These calculated values have been blurred a little, so none is exact

ferroelectric orthorhombic HfO2, Sc_Hf substitution beside substitutional F on the O sublattice; approximate HSE06; binding energy (positive if they attract) (Fermi level at the conduction band's bottom): 0.45 eV
diamond cubic Si (Fd-3m), missing silicon atom; approximate HSE06; E(+1/0) − E_VBM: 0.8 eV
4H-SiC, 1NN complex of one Ti atom in place of a host Si atom with the S_C substitutional defect; approximate HSE06; +2/+1 level relative to the VBM: 1.6 eV